Values estimated by a neural network for possibly hypothetical materials (not first-principles results):

Ti3BeB5 (P-62m), neutral V(B), B-rich by ML-DFT (r2SCAN) => energy of formation 3.0 eV
MoSeO (P-6m2), neutral V(Se), Se-rich by ML-r²SCAN+rVV10 => energy of formation 2.4 eV
Sc4GeC2 (Cmcm), neutral V(C), C-rich by ML-DFT (r2SCAN) => energy of formation 1.2 eV
Nb2Au3 (Immm), neutral V(Au), Au-rich by ML-DFT (r2SCAN) => energy of formation 1.6 eV
ScTaS4 (C2/m), neutral V(S), S-rich by ML-DFT (r2SCAN) => energy of formation 2.0 eV
Sc7As2Te2 (Imm2), neutral V(As), As-rich by ML-DFT (r2SCAN) => energy of formation 4.2 eV
Zr2V3Co (Amm2), neutral Vac(V), V-rich by ML-DFT (r2SCAN) => energy of formation 2.2 eV
Rb2HgTe (Fm-3m), neutral V(Te), Te-rich by ML-r²SCAN+rVV10 => energy of formation 3.6 eV
HfTiN2 (R-3m), neutral V(Ti), Ti-rich by ML-DFT (r2SCAN) => energy of formation 2.4 eV
Sc2GaRu (Cmcm), neutral V(Ru), Ru-rich by ML-DFT (r2SCAN) => energy of formation 1.8 eV
As8S9 (R-3m), neutral V(S), S-rich by ML-r²SCAN+rVV10 => energy of formation 0.8 eV
YRh2Al2 (I4/mmm), neutral V(Al), Al-rich by ML-DFT (r2SCAN) => energy of formation 2.8 eV